Values estimated by a neural network for materials that may not exist (not simulated directly):

We ran ML-r2SCAN+SOC on As2Pd2S5 in Ima2 and found that its bandgap (r2SCAN, SOC included) is 0.71 eV. When Ba2Au4InSn in P-3m1 is calculated with ML-DFT-r2SCAN, the S-wave velocity VS is 1.36 km/s.